- amorphous aluminum zirconium hafnium oxide (Zr/(Al+Zr+Hf) = 0.19, Hf/(Al+Zr+Hf) = 0.11): ML-r²SCAN with HSE06's shift (remark: a learned potential made the glass; this method failed a lab check) predicted optical gap E$_{opt}$ from Tauc extrapolation 5.58 eV
- diamond (001) contacted by YPt$_3$: ML-r²SCAN with HSE06 band edges (remark: this method failed a lab check) n-type SBH 4.40 eV